Output of a DFT surrogate for possibly hypothetical materials (not simulated directly)

Calculations on TiAlO₄ (No. 12) with ML-r2SCAN+U+rVV10 yield a bulk elastic modulus of 191 GPa.

With ML-r2SCAN, we obtain for ZrIrSc (No. 186) a predicted E_gap of 0.00 eV.

With ML-r2SCAN+rVV10 with HSE06 band edges, we obtain for vanadium replacing Sn in MgBeSn₂As₄ (No. 82) (remark: further charges may be stable) a (1+/0) charge transition level above the VBM of 0.03 eV.

With ML-r2SCAN, we obtain for a film of palladium monosilicide on AlGaSb₂(001) a specific interface energy γi of 0.42 J/m².

Calculations on tellurium dioxide (100) (P4₁2₁2)/tungsten disulfide (0001) (P6₃/mmc) with ML-r2SCAN+rVV10 (remark: this method failed a lab check) yield an interface separation energy of 0.25 J/m².

Calculations on Br replacing O in Ca₂ZnO₃ (No. 36) with ML-r2SCAN with HSE06 band edges (remark: further charges may be stable) yield an acceptor ionization energy (0/1-) of 3.98 eV.

Calculations on Li₂Ge₂Sb₂Te₃Se₃ (No. 4) with ML-HSE06 yield a predicted E_gap of 1.09 eV.

With ML-r2SCAN, we obtain for La₁₀Au₅Se₁₅O₆ (No. 51) a predicted E_gap of 0.00 eV.

Calculations on Ni₁₇Ga₉ (No. 38) with ML-r2SCAN yield a predicted E_gap of 0.00 eV.

With ML-r2SCAN, we obtain for S in the Ir matrix (T = 400 K) a free energy of solute segregation to grain boundaries of -1.93 eV.

With ML-r2SCAN with HSE06 band edges, we obtain for the Cu interstitial in bismuth niobate (No. 88) (in the growth that favours it most) (remark: further charges may be stable) a formation energy for EF in the middle of the band gap of 1.35 eV.

With ML-r2SCAN, we obtain for the interface between crystalline CuTc and amorphous zirconia (remark: a learned potential made the glass; this method failed a lab check) an effective work function (EWF) of 4.18 eV.

Calculations on amorphous GaGeSiSe (atomic ratio Ga:Ge:Si:Se = 43:31:13:13) with ML-r2SCAN (remark: a learned potential made the glass) yield a total dielectric constant (electronic + ionic) of 19.0.

With ML-r2SCAN, we obtain for Be3Ta on amorphous HfO2 (remark: a learned potential made the glass; this method failed a lab check) an effective work function (EWF) of 3.63 eV.

With ML-r2SCAN+rVV10 with HSE06 band edges, we obtain for magnesium(0001) (P6₃/mmc) on top of indium antimonide (110) (F-43m) (remark: this method failed a lab check) an n-type Schottky barrier of -0.25 eV.

With ML-r2SCAN+rVV10 with HSE06 band edges, we obtain for TbHg(100) (Pm-3m) on top of tantalum pentoxide (100) (C2/c), fit 2 (remark: this method failed a lab check; 4f levels left out) an n-type Schottky barrier of 0.36 eV.

With ML-HSE06, we obtain for Ge₃Nb₈S₁₆ (No. 12) a predicted E_gap of 0.00 eV.

With ML-r2SCAN+rVV10 with HSE06 band edges, we obtain for Ti₆O(0001) (P-31c) on top of Ca₄Sb₂O(001) (I4/mmm) (remark: this method failed a lab check) an n-type Schottky barrier of -0.09 eV.

Calculations on Nd₃TaO₇ (No. 20) with ML-r2SCAN (remark: without LO-TO splitting) yield an ω_max(Γ) of 852 1/cm.

With an ML model of a calculation of effective masses (r2SCAN on HSE06's structure, without spin-orbit coupling), we obtain for MgGa₂SnF₄ (No. 31) a mean hole effective mass mh* of 0.61 m0.

Calculations on Y4Mg3Ru2 (P2/m) with ML-r2SCAN yield a predicted E_gap of 0.00 eV.

With ML-r2SCAN+rVV10, we obtain for a (1 0 3) slab of AgCu₂AsTe₄ (No. 121) a surface energy γ of 0.44 J/m².

With ML-HSE06, we obtain for Cs₃Mg₂Ag₉SeS₇ (No. 139) an optical dielectric constant of 5.38.

With ML-r2SCAN+rVV10, we obtain for the (11-22) surface of Sr5P3H (P63/mcm) a surface energy γ of 0.83 J/m².

Calculations on amorphous Ge72Co28 oxynitride with 34% N with ML-r2SCAN+rVV10 (remark: a learned potential made the glass) yield an energy of formation of -1.20 eV per atom.

Calculations on the interface between MoGa and amorphous silica with ML-r2SCAN (remark: a learned potential made the glass; this method failed a lab check) yield an effective work function (EWF) of 4.30 eV.

With ML-r2SCAN, we obtain for ZrPd4Sb (Cmmm) a plasma frequency ωp of 4.14 eV.

Calculations on amorphous Al39N61 at 2.558 g/cm³ with ML-r2SCAN+rVV10 (remark: a learned potential made the glass) yield a Young's modulus E of 288 GPa.

With ML-r2SCAN, we obtain for Te and Ge on each other's sites in GeTe (P-6m2) (charge: 0) a formation energy of a close antisite pair of 1.30 eV.

Calculations on amorphous Y–Zr–Mg–O–N (34.8 at.% Y, 4.7 at.% Zr, 3 at.% Mg, 43.8 at.% O and 13.8 at.% N) with ML-r2SCAN+rVV10 (remark: a learned potential made the glass) yield an energy of formation of -3.19 eV per atom.

With ML-r2SCAN+rVV10, we obtain for bilayer AsS₂ (remark: this method failed a lab check) a separation work of 0.286 J/m².

Calculations on Mn₂MoGe (No. 63) with ML-r2SCAN yield a bulk elastic modulus of 128 GPa.